Formula & Space group & Functional & Result \\
\hline
CsRu2Ti & Fm-3m & ML-r²SCAN & bulk over shear modulus 3.32 \\
Cl6SbTlZn & P312 & ML-r²SCAN+rVV10 & hole mass (in the ab plane) 1.86 m_e \\